Estimates for ideal, clean interfaces

compound & functional & work of interfacial separation [J m⁻²] \\
\hline
P2$_1$/m PbTi$_3$O$_7$ (001) on top of Pmc2$_1$ InGaN$_2$ (110) [wurtzite (10-10)] & estimated r2SCAN+rVV10 & 1.3 \\
I4$_1$/amd CaCrO$_4$ (110) on top of Pmn2$_1$ Cu$_2$CdSiS$_4$ (110) & estimated r2SCAN+rVV10 & 0.5 \\